Surrogate-model predictions

compound & symmetry & system & functional & remark & result \\
\hline
2H-MoS2 & P63/mmc & Nb on Mo's site next to Ta on Mo's site & ML-HSE06 & - & pairing energy (p-type limit, EF = Ev, positive = bound) -0.22 eV \\
zinc-blende gallium phosphide & - & Cu interstitial defect neighboring a Mn interstitial defect & ML-predicted HSE06 & shallow levels aren't counted & (+3/+2) charge transition level above the VBM 0.04 eV \\
monoclinic ZrO2 & P21/c & Sc on Zr's site next to interstitial Co & ML-predicted HSE06 & shallow levels aren't counted & (-1/-2) charge transition level below the CBM 0.2 eV \\
Si2N2O & Cmc21 & Mn on Si's site next to a vacancy of O & surrogate HSE06 & shallow levels aren't counted & (-1/-2) charge transition level above the VBM 4.19 eV \\
rutile titanium dioxide & - & Nb substituting for Ti neighboring a Li interstitial defect & surrogate HSE06 & - & pairing energy (Nb_Ti⁺¹ + Li_i⁺¹ ⇌ (Nb_Ti-Li_i)⁺², positive = bound) -0.05 eV \\
BN & F-43m & Ca migration by the interstitial mechanism, zinc-blende, charge +2 & ML-estimated HSE06 & - & migration barrier 1.96 eV \\
zinc-blende gallium arsenide & F-43m & Ag_i diffusion, q=+2 & ML-r²SCAN & - & migration barrier 0.44 eV \\
monoclinic IGZO (InGaZnO4) & P2/m & Be substituting for Ga neighboring Ga on the Zn site, atomically ordered alloy & ML-predicted HSE06 & shallow levels aren't counted & (+1/0) charge transition level above the VBM 0.4 eV \\